These calculated values have been blurred a little, so none is exact

approximate HSE06 run on diamond-cubic Ge in Fd-3m, Ge monovacancy as a nearest neighbour of Ga on the Ge sublattice finished: charge-conserving binding energy for Ga_Ge(-1) + v_Ge(0) + h⁺ → Ga_Ge–v_Ge(0) = 1.11 eV
approximate HSE06 run on wurtzite AlN, H_i defect and Zn occupying one Al site on neighbouring sites finished: binding energy (attraction positive) for Zn_Al(-1) + H_i(-1) → Zn_Al–H_i(-2) = -0.11 eV